Within ML-r²SCAN+rVV10, Mo3B2(100) deposited on Nb2B3(010) (remark: this method failed a lab check) is found to have a work of separation of 5.8 J/m².
Within ML-r²SCAN+rVV10, AuZn(110) deposited on MgRh2O4(100) (remark: this method failed a lab check) is found to have a work of separation of 2.6 J/m².
AlSb(110) deposited on Ba3V2O8(01-12) was studied in ML-r²SCAN+rVV10 (remark: this method failed a lab check), where its work of separation equals 0.9 J/m².
Nb3Si2(100) deposited on Ba2ZnN2(001), fit 2 was studied in ML-r²SCAN+rVV10 (remark: this method failed a lab check), where its work of separation equals 1.9 J/m².
Within ML-r²SCAN+rVV10, HfSi(210) deposited on LaAsTe(101) (remark: this method failed a lab check) is found to have a work of separation of 1.1 J/m².
Within ML-r²SCAN+rVV10, P4/nmm PbBrF(001) on Fd-3m Gd2Ti2O7(110) (remark: this method failed a lab check) is found to have a work of separation of 0.3 J/m².
Within ML-r²SCAN+rVV10, HfS3(001) deposited on InGaP2(001) [zincblende (100)] (remark: this method failed a lab check) is found to have a work of separation of 0.4 J/m².
Within ML-r²SCAN+rVV10, MoSi2(101) deposited on CaSe(100) (remark: this method failed a lab check) is found to have a work of separation of 0.7 J/m².